Rough figures, taken from calculations and perturbed at random.

The approximate r²SCAN prediction for the lowest energy found at a separation of 4.44 Å relative to the nearest-neighbor pair (charge state 0) of O on S's site next to a vacancy of S in 2H-MoS2 (P63/mmc) is 0.24 eV.
The approximate r²SCAN result for the lowest energy found at a separation of 3.74 Å relative to the nearest-neighbor pair (charge state +2) of F on N's site next to Sc on Ga's site in wurtzite GaN (P63mc) is about 0.13 eV.
The lowest energy found at a separation of 4.41 Å relative to the nearest-neighbor pair (charge state 0) that approximate r²SCAN assigns to Ge on Ga's site next to N on O's site in beta-Ga2O3 (C2/m) is 0.5 eV.
For a system consisting of zinc-site copper complexed with zinc-site silicon in wurtzite zinc oxide, the approximate r²SCAN lowest energy found at a separation of 4.56 Å relative to the nearest-neighbor pair (charge state +1) is about 0.6 eV.
For F on O's site next to Nb on Ti's site in anatase TiO2 (I41/amd), we find the approximate r²SCAN lowest energy found at a separation of 4.24 Å relative to the nearest-neighbor pair (charge state +2) to be about -0.1 eV.
For a system consisting of Al on Ga's site next to F on O's site in beta-Ga2O3 (C2/m), the approximate r²SCAN lowest energy found at a separation of 4.4 Å relative to the nearest-neighbor pair (charge state +1) is about -0.04 eV.
Applied to silicon-site phosphorus complexed with hafnium-site yttrium in hafnon (hafnium silicate), approximate r²SCAN gives the lowest energy found at a separation of 4.65 Å relative to the nearest-neighbor pair (charge state 0) as 0.4 eV.
Next is hafnium-site aluminum complexed with oxygen-site nitrogen in monoclinic hafnium oxide (P2_1/c), where approximate r²SCAN puts the lowest energy found at a separation of 4.92 Å relative to the nearest-neighbor pair (charge state -2) at about 0.10 eV.
Approximate r²SCAN puts the lowest energy found at a separation of 4.77 Å relative to the nearest-neighbor pair (charge state +1) for Cl on S's site next to a vacancy of S in 2H-MoS2 (P63/mmc) (remark: Cl_S–v_S(+1) has its parts in two layers) at about -0.1 eV.
Next is F on O's site next to Sn on Hf's site in monoclinic HfO2 (P21/c), where approximate r²SCAN puts the lowest energy found at a separation of 4.28 Å relative to the nearest-neighbor pair (charge state +1) at -0.07 eV.
Applied to phosphorus-site carbon complexed with phosphorus-site sulfur in cubic indium phosphide (F-43m), approximate r²SCAN gives the lowest energy found at a separation of 5.91 Å relative to the nearest-neighbor pair (charge state 0) as about 0.05 eV.
Density functional theory with approximate r²SCAN puts the lowest energy found at a separation of 5.23 Å relative to the nearest-neighbor pair (charge state 0) for yttrium-site germanium complexed with oxygen-site nitrogen in cubic yttrium oxide (Ia-3) at 1.0 eV.
The approximate r²SCAN prediction for the lowest energy found at a separation of 4.28 Å relative to the nearest-neighbor pair (charge state +2) of hafnium-site zirconium complexed with a vacant oxygen site in monoclinic hafnium oxide is about 0.05 eV.
For the lowest energy found at a separation of 5.45 Å relative to the nearest-neighbor pair (charge state 0) of indium on a lattice site complexed with phosphorus on a lattice site in c-silicon, approximate r²SCAN yields 0.79 eV.
The lowest energy found at a separation of 4.61 Å relative to the nearest-neighbor pair (charge state -1) obtained with approximate r²SCAN for N on S's site next to W on Mo's site in 2H-MoS2 (P63/mmc) is 0.0 eV.
The approximate r²SCAN value of the lowest energy found at a separation of 4.52 Å relative to the nearest-neighbor pair (charge state -2) for boron on a lattice site complexed with boron on a lattice site in silicon-I is about -0.8 eV.
System: nitrogen-site phosphorus complexed with a vacant gallium site in hexagonal gallium nitride (remark: P_N–v_Ga can rearrange into a lower defect); functional: approximate r²SCAN; lowest energy found at a separation of 4.54 Å relative to the nearest-neighbor pair (charge state -3): about 1.4 eV.
Estimated lowest energy found at a separation of 4.77 Å relative to the nearest-neighbor pair (charge state +1) for In on Hf's site next to a vacancy of O in monoclinic HfO2 (P21/c) (approximate r²SCAN): about 0.53 eV.
